(100) monoclinic TiTa2W8 surface [C2/m] | ML-r2SCAN meta-GGA | workfunction: 4.03 eV
rhombohedral CH6F6N3P [R-3m] | ML-r2SCAN+rVV10 | estimated bandgap: 6.17 eV
monoclinic Y2Rh2Zn [C2/c] | ML-r2SCAN meta-GGA | ω_p: 2.79 eV
triclinic Nb3O5F4 [P1], neutral missing O atom, O-rich | ML-r2SCAN+rVV10 | defect formation enthalpy ΔH_f: 5.66 eV
Ba2ZnSe2Cl5F3 [P-1] | ML-r2SCAN+rVV10 | m_e*: 1.75 m0
a-SiO2/(Y,Pb)O_x/a-HfO2 (Y:Pb = 75:25 in the interlayer) | ML-r2SCAN meta-GGA (remark: a learned potential made the glass; this method failed a lab check; the HfO2 is largely crystalline) | threshold voltage shift ΔV_th: -0.564 V
monoclinic Zn4AgPb3 [P2/m] | ML-r2SCAN meta-GGA | E_form: 0.11 eV per atom
monoclinic Co7Ge3 [C2/m] | ML-r2SCAN meta-GGA | E_form: 0.00 eV per atom
NaTaxSb1−xO3 (x = 0.5)/CaSnO3 heterojunction grown on K0.5Na0.5NbO3(001) | an ML model of a dielectric-dependent hybrid + spin-orbit coupling (remark: this method failed a lab check) | ΔE_c (second layer relative to the first layer): -0.31 eV
hexagonal calcium [P6/mmm], Sr as a dilute alloying solute | ML-r2SCAN meta-GGA | dissolution energy from the elemental solute: 0.35 eV
trigonal Au2GeMoO6 [P3] | ML-r2SCAN+U and HSE06 | static dielectric constant κ: 13.4
hexagonal La3Al4In2AgO14 [P-6m2] | ML-r2SCAN meta-GGA | ion-clamped dielectric constant: 3.93
(001) monoclinic Ba2P7H surface [P2_1/m] | ML-r2SCAN+rVV10 | surface energy γ: 0.41 J/m2
trigonal ordered Ba0.25Sr2Ca0.75IrO6 [P3m1] | ML-r2SCAN meta-GGA | m_e*: 4.8 m0
rhombohedral LaAg4ZnAl2 [R-3m] | ML-r2SCAN meta-GGA | estimated bandgap: 0.00 eV
KTaO3/LaxBi1−xScO3 (x = 0.5) heterojunction grown on SrTiO3(001) | an ML model of a dielectric-dependent hybrid + spin-orbit coupling (remark: this method failed a lab check) | ΔE_c (second layer relative to the first layer): 1.08 eV